{"compound": "Rb2C2", "space_group": "Pnma", "system": "La on Rb's site", "method": "ML-r2SCAN with HSE06 band edges", "remark": "further charges may be stable", "transition level ε(+/0) measured down from the CBM [eV]": 0.87}
{"compound": "CaCuP", "space_group": "P63/mmc", "system": "In-for-Cu substitution", "method": "ML-r2SCAN with HSE06 band edges", "remark": "further charges may be stable", "transition level ε(+/0) measured down from the CBM [eV]": 0.18}
{"compound": "BaAu2O4", "space_group": "I41/a", "system": "Sn on O's site", "method": "ML-HSE06", "remark": "further charges may be stable", "transition level ε(+/0) measured down from the CBM [eV]": 1.64}
{"compound": "orthorhombic cadmium diphosphide", "system": "Ge-for-P substitution", "method": "ML-r2SCAN with HSE06 band edges", "remark": "further charges may be stable", "transition level ε(+/0) measured down from the CBM [eV]": 1.91}
{"compound": "SnGe7Te8", "space_group": "R3m", "system": "Al-for-Sn substitution", "method": "ML-HSE06", "remark": "further charges may be stable", "transition level ε(+/0) measured down from the CBM [eV]": 0.16}
{"compound": "MgHg2S3", "space_group": "Cmc21", "system": "Fe-for-Mg substitution", "method": "ML-HSE06", "remark": "further charges may be stable", "transition level ε(+/0) measured down from the CBM [eV]": 0.67}
{"compound": "Cu2GaAlO4", "space_group": "P-3m1", "system": "interstitial H", "method": "ML-HSE06", "remark": "further charges may be stable", "transition level ε(+/0) measured down from the CBM [eV]": 2.00}
{"compound": "Si3N4", "space_group": "P63/m", "system": "N on Si's site", "method": "ML-DD-RSH-CAM", "remark": "further charges may be stable", "transition level ε(+/0) measured down from the CBM [eV]": 4.95}
{"compound": "CdAs2", "space_group": "I4122", "system": "S on As's site", "method": "ML-r2SCAN+rVV10 with HSE06 band edges", "remark": "further charges may be stable", "transition level ε(+/0) measured down from the CBM [eV]": 0.01}
{"compound": "HgIn4As4Se", "space_group": "R3m", "system": "Cl-for-Se substitution", "method": "ML-HSE06", "remark": "further charges may be stable", "transition level ε(+/0) measured down from the CBM [eV]": 0.00}
{"compound": "Sr3Mg2Cu2As4", "space_group": "P-3m1", "system": "Co on Sr's site", "method": "ML-HSE06", "remark": "further charges may be stable", "transition level ε(+/0) measured down from the CBM [eV]": 1.27}
{"compound": "Ge3TeSe2", "space_group": "P3m1", "system": "N-for-Ge substitution", "method": "ML-HSE06", "remark": "further charges may be stable", "transition level ε(+/0) measured down from the CBM [eV]": 0.46}
{"compound": "iridium(III) sulfide", "space_group": "Pbcn", "system": "N-for-S substitution", "method": "ML-HSE06", "remark": "further charges may be stable", "transition level ε(+/0) measured down from the CBM [eV]": 1.54}
{"compound": "SiAs4Se8", "space_group": "F-43m", "system": "H interstitial", "method": "ML-HSE06", "remark": "further charges may be stable", "transition level ε(+/0) measured down from the CBM [eV]": 0.07}
{"compound": "Sb2AsS2", "space_group": "C2/m", "system": "Cl-for-S substitution", "method": "ML-HSE06", "remark": "further charges may be stable", "transition level ε(+/0) measured down from the CBM [eV]": 0.00}
{"compound": "Cd2SnSiAs4", "space_group": "I-4", "system": "Ti-for-Sn substitution", "method": "ML-HSE06", "remark": "further charges may be stable", "transition level ε(+/0) measured down from the CBM [eV]": 1.01}
{"compound": "In3AlP4", "space_group": "P-43m", "system": "interstitial P", "method": "ML-HSE06", "remark": "further charges may be stable", "transition level ε(+/0) measured down from the CBM [eV]": 0.92}
{"compound": "Sr3SnO", "space_group": "Pnma", "system": "Sb-for-Sn substitution", "method": "ML-r2SCAN+rVV10 with HSE06 band edges", "remark": "further charges may be stable", "transition level ε(+/0) measured down from the CBM [eV]": 0.01}
{"compound": "BaAu2O2", "space_group": "I41/amd", "system": "La on Ba's site", "method": "ML-DD-RSH-CAM", "remark": "further charges may be stable", "transition level ε(+/0) measured down from the CBM [eV]": 0.26}
{"compound": "Cu2HgSiTe4", "space_group": "I-42m", "system": "Zn-for-Cu substitution", "method": "ML-HSE06", "remark": "further charges may be stable", "transition level ε(+/0) measured down from the CBM [eV]": 0.01}
{"compound": "lanthanum fluoride selenide", "space_group": "P63/mmc", "system": "Br-for-Se substitution", "method": "ML-r2SCAN with HSE06 band edges", "remark": "further charges may be stable", "transition level ε(+/0) measured down from the CBM [eV]": 0.00}
{"compound": "Sr5SnTe6", "space_group": "C2/m", "system": "Y on Sr's site", "method": "ML-HSE06", "remark": "further charges may be stable", "transition level ε(+/0) measured down from the CBM [eV]": 0.13}
{"compound": "zinc telluride", "space_group": "P6422", "system": "Hf-for-Zn substitution", "method": "ML-HSE06", "remark": "further charges may be stable", "transition level ε(+/0) measured down from the CBM [eV]": 0.13}
{"compound": "Li2V2As3P", "space_group": "C2", "system": "O-for-P substitution", "method": "ML-HSE06", "remark": "further charges may be stable", "transition level ε(+/0) measured down from the CBM [eV]": 0.78}
{"compound": "Ag2CdSiTeSe3", "space_group": "Cm", "system": "Sr-for-Ag substitution", "method": "ML-HSE06", "remark": "further charges may be stable", "transition level ε(+/0) measured down from the CBM [eV]": 0.02}
{"compound": "K2Na4Be2O5", "space_group": "P42/mnm", "system": "Mg-for-Na substitution", "method": "ML-DD-RSH-CAM", "remark": "further charges may be stable", "transition level ε(+/0) measured down from the CBM [eV]": 0.54}
{"compound": "MgCdSn2As4", "space_group": "I-4", "system": "Cd vacancy", "method": "ML-HSE06", "remark": "further charges may be stable", "transition level ε(+/0) measured down from the CBM [eV]": 0.45}
{"compound": "La2ZnS4", "space_group": "Pnma", "system": "Au-for-La substitution", "method": "ML-HSE06", "remark": "further charges may be stable", "transition level ε(+/0) measured down from the CBM [eV]": 2.73}
{"compound": "SrGa2Si2O8", "space_group": "C2/c", "system": "Al on Si's site", "method": "ML-HSE06", "remark": "further charges may be stable", "transition level ε(+/0) measured down from the CBM [eV]": 5.47}
{"compound": "SrZrAs2", "space_group": "P4/nmm", "system": "S on As's site", "method": "ML-HSE06", "remark": "further charges may be stable", "transition level ε(+/0) measured down from the CBM [eV]": 0.02}
{"compound": "Mg4Te3Se", "space_group": "P-4m2", "system": "Se vacancy", "method": "ML-DD-RSH-CAM", "remark": "further charges may be stable", "transition level ε(+/0) measured down from the CBM [eV]": 1.71}
{"compound": "KCu4AsS4", "space_group": "P21", "system": "As on the Cu site", "method": "ML-HSE06", "remark": "further charges may be stable", "transition level ε(+/0) measured down from the CBM [eV]": 1.57}